Approximate values: calculated results with some random noise added.

Method: approximate PBE0; property: charge-state transition level (2-/-) referenced to the VBM; structure: C on N's site next to a vacancy of N in β-Si3N4 (P63/m); value: about 4.1 eV.
The charge-state transition level (+/3+) referenced to the VBM obtained with approximate r2SCAN for a complex of oxygen-site carbon and oxygen-site fluorine (C_O–F_O) in α-quartz silica (#154) (remark: the host may rearrange around C_O–F_O(+3); C_O–F_O(+3) may not be converged; C_O–F_O(+1) has rearranged away from the named sites) is 0.14 eV.
For a complex of oxygen-site nitrogen and zirconium-site niobium (N_O–Nb_Zr) in monoclinic zirconia, we find the approximate r2SCAN charge-state transition level (2-/-) referenced to the VBM to be 4.0 eV.
Note that the approximate r2SCAN charge-state transition level (6-/5-) referenced to the VBM for a complex of aluminum-site carbon and aluminum-site magnesium (C_Al–Mg_Al) in alpha-alumina (remark: C_Al–Mg_Al(-5) has rearranged away from the named sites; the host may rearrange around C_Al–Mg_Al(-5); some electrons of C_Al–Mg_Al(-5) may be the host's own; C_Al–Mg_Al(-5) may not be converged; C_Al–Mg_Al(-6) can rearrange into a lower defect; C_Al–Mg_Al(-6) has rearranged away from the named sites; the host may rearrange around C_Al–Mg_Al(-6); some electrons of C_Al–Mg_Al(-6) may be the host's own; C_Al–Mg_Al(-6) may not be converged) is 7.44 eV.
The short answer is that the approximate r2SCAN charge-state transition level (0/+) referenced to the VBM for platinum on a lattice site (Pt_Si) in Si (silicon) is 0.32 eV.
For Hf on La's site next to interstitial O in hexagonal La2O3 (P-3m1) (remark: the host may rearrange around Hf_La–O_i(-3)), the charge-state transition level (3-/-) referenced to the VBM at the approximate r2SCAN level of theory is 4.12 eV.
The approximate PBE0 result for the charge-state transition level (4-/3-) referenced to the VBM of a complex of hafnium-site calcium and hafnium-site silicon (Ca_Hf–Si_Hf) in m-hafnium oxide (remark: some electrons of Ca_Hf–Si_Hf(-3) may be the host's own; some electrons of Ca_Hf–Si_Hf(-4) may be the host's own; Ca_Hf–Si_Hf(-4) may not be converged) is 6.5 eV.
The approximate r2SCAN functional places the charge-state transition level (2-/+) referenced to the VBM for a complex of oxygen-site nitrogen and a zinc vacancy (N_O–V_Zn) in ZnO (zinc oxide) (remark: N_O–v_Zn can rearrange into a lower defect) at about 0.59 eV.
Here the charge-state transition level (-/+) referenced to the VBM for a complex of phosphorus on a lattice site and tin on a lattice site (P_C–Sn_C) in diamond (carbon) (remark: P_C–Sn_C(-1) may not be converged) is given by approximate HSE06 as about 4.88 eV.
Q: What is the approximate HSE06 charge-state transition level (-/+) referenced to the VBM for a complex of zirconium-site niobium and zirconium-site strontium (Nb_Zr–Sr_Zr) in baddeleyite (zirconia) (remark: the host may rearrange around Nb_Zr–Sr_Zr(+1))? A: 1.3 eV.
In the approximate PBE0 description of a complex of hafnium-site tantalum and an interstitial nitrogen atom (Ta_Hf–N_i) in monoclinic hafnium oxide (remark: Ta_Hf–N_i(-2) can rearrange into a lower defect; Ta_Hf–N_i can rearrange into a lower defect), the charge-state transition level (2-/0) referenced to the VBM is about 3.69 eV.
